Estimates, from a fitted model

# ML-estimated band gap [electronvolts]; ML-estimated thermal conductivity [W/(m K)]; ML-estimated volume per atom [Å³]; ML-estimated modulus of elasticity [GPa]; ML-estimated Debye temperature θ_D [K]
Tl2ScAs0.6P0.4Te4, 0.79 0.442 30.8 29.7 141
Br9K3N4, 2.37 0.69 29.2 13.6 130
Re2S11Se2Sm6, 1.03 1.13 21.9 87 256
VAgI1.6Br0.4O8, 2.27 0.79 14.73 47.0 244
CuCdAlBr3, 2.96 0.65 27.4 25.2 153
Sn0.4Te0.08Pb0.6P0.92, 0.60 2.37 25.1 62 203
NaScSeBr2, 2.68 1.38 27.1 35.9 200
O2TeY2, 2.18 5.01 19.02 108 323